# A fitted model's guesses (not simulated directly)

With ML-DFT-r2SCAN, we obtain for a-(Al₂O₃)₀.₄₉₃(MgO)₀.₅₀₇ (remark: a learned potential made the glass) an energy of formation per atom of -3.03 eV per atom.

Calculations on a Fd3̄m NdPt₂(111) contact on P3̄m1 CaZn₂P₂(0001) with ML-r²SCAN+rVV10 with HSE06 band edges (remark: this method failed a lab check; 4f levels left out) yield an n-type barrier height of 0.83 eV.

With ML-DFT-r2SCAN, we obtain for AgInP₄S₆ (space group P3) a m_e* of 0.84 m0.

Calculations on amorphous Zr74Bi26 oxide with ML-DFT-r2SCAN (remark: a learned potential made the glass) yield an ε(0) of 25.4.